Machine-learning estimates, not calculations

formula, space group, case, functional, result
polar orthorhombic hafnia, "Pca21, no. 29", Ti–Mo defect pair (Ti_Hf–Mo_Hf), estimated HSE, binding energy of the complex for Mo_Hf⁰ + Ti_Hf⁻¹ → (Mo_Hf–Ti_Hf)⁻¹ (energy cost of separating the pair) 0.08 eV
magnesia (MgO), -, Be–Sr defect pair (Be_i–Sr_Mg), estimated HSE, binding energy of the complex for EF at the CBM (energy cost of separating the pair) 0.34 eV